Surrogate-model predictions

| compound | space group | case | functional | result |
|---|---|---|---|---|
| ferroelectric orthorhombic HfO₂ | - | defect pair of fluorine substituting for oxygen and a beryllium interstitial defect (F_{O}–Beᵢ) | surrogate HSE06 | pairing energy for (F_{O}-Beᵢ)⁻³ from F_{O}⁻¹ + Beᵢ⁻² (positive means attraction) 1.01 eV |
| α-Al2O3 | R-3c | Ga on Al's site next to La on Al's site | estimated HSE06 | pairing energy for neutral pair from neutral constituents (positive means attraction) 0.1 eV |